The (112̄2) surface plane of Ti₄SbN₂S (P6̄m2) was studied in ML-DFT-r2SCAN, where its work function equals 3.6 eV.
Within ML-DFT-r2SCAN, the (110) surface plane of Zr₅SiB₃ (I4₁/a) is found to have a work function of 3.3 eV.
Within ML-DFT-r2SCAN, the (010) surface plane of AlTcThF₂ (Cmcm) is found to have a work function of 3.2 eV.
The (111) surface plane of trimanganese silicide (Pm3̄n) was studied in ML-DFT-r2SCAN, where its work function equals 4.0 eV.
The (210) surface plane of NbMn₂La (Fm3̄m) was studied in ML-DFT-r2SCAN, where its work function equals 3.0 eV.
Within ML-r2SCAN+rVV10, the (001) surface plane of CuAg₂GeSe₄ (I4̄2m) is found to have a work function of 5.2 eV.
The (110) surface of Ba2ZrO (Cmmm) was studied in ML-DFT-r2SCAN, where its work function equals 2.4 eV.
The (110) surface of NGaSn (F-43m) was studied in ML-DFT-r2SCAN, where its work function equals 4.2 eV.
The (001) surface plane of Ga₂Rh₃Ni (P4/mmm) was studied in ML-DFT-r2SCAN, where its work function equals 4.3 eV.
The (101̄0) surface plane of ZnMo₂B (P6₃/mmc) was studied in ML-DFT-r2SCAN, where its work function equals 4.6 eV.
The (112) surface plane of ordered HfFeIrGa₀.₅Al₀.₅ (P4̄m2) was studied in ML-DFT-r2SCAN, where its work function equals 4.4 eV.
The (150) surface plane of PdY₃Se₂ (Immm) was studied in ML-DFT-r2SCAN, where its work function equals 3.0 eV.